Estimates, from a fitted model

For each compound: ML-estimated band-gap energy [electron-volts]; ML-estimated bulk modulus [GPa]
Fe2Ge0.85V0.15O4 (R-3) 2.22 150
Al₃F₁₄LiNa₄ 10.97 55
Sn₀.₉₉Ge₀.₀₁S 1.13 35.2
Hg₄As₂S₃ 1.58 24.6
Cd8Au0.3B4.7O15F 3.14 119
Cs₆MgTe₂O₁₀ 3.92 37.4
AlSe₀.₀₈Te₀.₉₂ 2.02 31.3
Mn₃Sr₂As₄ 0.63 48.8
BaTm1.92Yb0.08Te4 1.40 41.5
Ba₀.₅Mg₀.₅Se 3.19 42.6
Ce0.67Sm0.33O1.9 3.15 182
NbHSe2O7 3.74 32.2
LiNb2AsS10 1.68 25.3
Cd₀.₇Hg₀.₃S (F-43m) 1.66 59
LiTl₂PO₄ (Cmc2₁) 3.94 32.2
CsSnCl₂.₄₆Br₀.₅₄ 2.52 19.4
Co₀.₁₆Al₁.₈₄O₃ 5.01 235
Mn₂Nd₂O₇ 1.66 185
Hf₀.₉Mo₀.₁Se₃ 0.92 40.0
BaSc₂S₀.₃Se₃.₇O₁₂ 4.92 38.2
Cs9In3P3N11 1.95 33.0
Cd₀.₈In₂.₁Ag₀.₁Te₃.₉₂As₀.₀₈ 1.00 27.7
Mg2SiSb4Sn (I-4) 0.90 48.5
In2CO5 3.98 120